# Machine-learning estimates for known or invented materials

1. amorphous Ga0.8Nb0.2O1.7 on a Ge substrate: ML-r2SCAN with hybrid band edges (remark: a learned potential made the glass; this method failed a lab check) conduction band discontinuity ΔE_c (positive if higher in Ga0.8Nb0.2O1.7) 1.08 eV
2. GeOCl2 (Pnna), temp. 300 K: ML-r2SCAN+rVV10 lattice contribution to thermal conductivity in the isotopically pure limit 0.93 W/mK
3. TbMn2Ge2 (I4/mmm): ML-r2SCAN meta-GGA heat of formation -0.61 eV per atom
4. MgTi9V6Ge9 (P6/mmm): ML-r2SCAN meta-GGA plasma frequency 1.79 eV